formula	functional	remark	result
In0.5Ga0.5As0.625Sb0.375/AlAs heterojunction, (001) orientation, at the in-plane lattice constant of InP	ML-HSE06 + spin-orbit coupling	this method failed a lab check	conduction band offset ΔE_c (positive if lower in In0.5Ga0.5As0.625Sb0.375) 0.4 eV
Si0.59375Ge0.40625/GaAs heterojunction, (001) orientation, at the in-plane lattice constant of Si0.59Ge0.41	ML-HSE06 + spin-orbit coupling	this method failed a lab check	conduction band offset ΔE_c (positive if lower in Si0.59375Ge0.40625) 0.2 eV